formula, theory, specific interfacial energy [J/m²]
NbN on CdTe(110), ML-r2SCAN, 0.55
Ni2Si contact on AlN (10-10), ML-r2SCAN, 2.38
YZn contact on Ge (111), ML-r2SCAN, -0.92
PtSn contact on O-terminated diamond (110), ML-r2SCAN, 2.02
Hf2Si contact on Cd2SeTe (001), ML-r2SCAN, 0.31
Rh2P contact on ZnTe (110), ML-r2SCAN, 1.10
Y2Au on ZnTe(110), ML-r2SCAN, -0.96
PdSn4 contact on CdZnTe2 (001), ML-r2SCAN, 0.47
"NbGa3 contact on Si (100), with Cl segregated at the interface", ML-r2SCAN, 0.94
NiAs2 contact on InGaAs2 (001), ML-r2SCAN, 1.01
Ti5Sn3 on CdZnTe2(001), ML-r2SCAN, 0.32
ErGa3 contact on 4H-SiC (0001), ML-r2SCAN, 1.44
TiFe2 contact on InGaP2 (001), ML-r2SCAN, 1.05
NbZn3 contact on GaAs (100), ML-r2SCAN, 0.95
LaPd3 on Cd2SeTe(001), ML-r2SCAN, -0.23
Zr2Ni contact on InAs (100), ML-r2SCAN, -0.58